# Approximate values from a learned model

crystal; method; remark; result
In₀.₁₂₅Ga₀.₈₇₅N/In₀.₀₆₂₅Al₀.₉₃₇₅N interface, strained to Al₀.₁₈₇₅Ga₀.₈₁₂₅N (0001); ML-HSE06+SOC; this method failed a lab check; conduction band lineup (In₀.₀₆₂₅Al₀.₉₃₇₅N measured from In₀.₁₂₅Ga₀.₈₇₅N) 1.37 eV
Al0.0625Ga0.9375P0.625Sb0.375/Al0.875Ga0.125As0.8125Sb0.1875 on GaAs(110); ML-HSE06+SOC; this method failed a lab check; conduction band lineup (Al₀.₈₇₅Ga₀.₁₂₅As₀.₈₁₂₅Sb₀.₁₈₇₅ measured from Al₀.₀₆₂₅Ga₀.₉₃₇₅P₀.₆₂₅Sb₀.₃₇₅) -0.26 eV
Al0.3125Ga0.6875As/GaAs0.625Sb0.375 on GaAs(110); ML-HSE06+SOC; this method failed a lab check; conduction band lineup (GaAs₀.₆₂₅Sb₀.₃₇₅ measured from Al₀.₃₁₂₅Ga₀.₆₈₇₅As) -0.14 eV
GaAs₀.₅Sb₀.₅/Zn₀.₄₃₇₅Cd₀.₅₆₂₅Se interface, strained to InP (001); ML-HSE06+SOC; this method failed a lab check; conduction band lineup (Zn₀.₄₃₇₅Cd₀.₅₆₂₅Se measured from GaAs₀.₅Sb₀.₅) -0.30 eV